Nb3Ir/AlGaAs2(001) was studied in ML-r2SCAN with HSE06 band edges (remark: this method failed a lab check), where its φBn equals 0.84 eV.

VN on AlN(000-1) was studied in ML-r2SCAN with HSE06 band edges (remark: this method failed a lab check), where its φBn equals 3.04 eV.

VZn3/BAs(001) was studied in ML-r2SCAN with HSE06 band edges (remark: this method failed a lab check), where its φBn equals 1.32 eV.

LaPd3/AlGaAs2(001) was studied in ML-r2SCAN with HSE06 band edges (remark: this method failed a lab check), where its φBn equals 0.88 eV.

ZrPd3/BAs(110) was studied in ML-r2SCAN with HSE06 band edges (remark: this method failed a lab check), where its φBn equals 1.45 eV.

Within ML-r2SCAN with HSE06 band edges, ZrNi on BP(110) (remark: this method failed a lab check) is found to have a φBn of 1.27 eV.

Within ML-r2SCAN with HSE06 band edges, IrO2/Si(111) (remark: this method failed a lab check) is found to have a φBn of 0.47 eV.

Within ML-r2SCAN with HSE06 band edges, Mo3P/Si(001), with P segregation (remark: this method failed a lab check) is found to have a φBn of 0.48 eV.

Within ML-r2SCAN with HSE06 band edges, WIr3/AlGaN2(000-1) (remark: this method failed a lab check) is found to have a φBn of 2.11 eV.

Within ML-r2SCAN with HSE06 band edges, BaSi6/Si(111) (remark: this method failed a lab check) is found to have a φBn of 0.66 eV.

Within ML-r2SCAN with HSE06 band edges, RuB2/CdTe(001) (remark: this method failed a lab check) is found to have a φBn of 0.32 eV.

Within ML-r2SCAN with HSE06 band edges, IrSn/diamond(001) (remark: this method failed a lab check) is found to have a φBn of 4.64 eV.

Within ML-r2SCAN with HSE06 band edges, LuB2 on InGaP2(110) (remark: this method failed a lab check) is found to have a φBn of 0.77 eV.

NiSb2 on N-terminated diamond(111) was studied in ML-r2SCAN with HSE06 band edges (remark: this method failed a lab check), where its φBn equals 0.81 eV.

Within ML-r2SCAN with HSE06 band edges, PdBi2/InGaAs2(001) (remark: this method failed a lab check) is found to have a φBn of 0.02 eV.

Ni2P/Si(110) was studied in ML-r2SCAN with HSE06 band edges (remark: this method failed a lab check), where its φBn equals 0.55 eV.

Ti2Ga/ZnO(0001) was studied in ML-r2SCAN with HSE06 band edges (remark: this method failed a lab check), where its φBn equals -0.71 eV.

ScZn12 on 6H-SiC(000-1) was studied in ML-r2SCAN with HSE06 band edges (remark: this method failed a lab check), where its φBn equals 2.23 eV.

Within ML-r2SCAN with HSE06 band edges, TiS/ZnTe(001) (remark: this method failed a lab check) is found to have a φBn of 1.37 eV.

TiCo3 on α-Ga2O3(0001) was studied in ML-r2SCAN with HSE06 band edges (remark: this method failed a lab check), where its φBn equals 0.27 eV.

VRh3/ZnO(000-1) was studied in ML-r2SCAN with HSE06 band edges (remark: this method failed a lab check), where its φBn equals 0.12 eV.

AuPb3/AlN(000-1) was studied in ML-r2SCAN with HSE06 band edges (remark: this method failed a lab check), where its φBn equals 3.66 eV.

Within ML-r2SCAN with HSE06 band edges, Ni3Sb/Ge(111) (remark: this method failed a lab check) is found to have a φBn of 0.62 eV.

Within ML-r2SCAN with HSE06 band edges, YRh2 on Si(110), with segregated W (remark: this method failed a lab check) is found to have a φBn of 0.54 eV.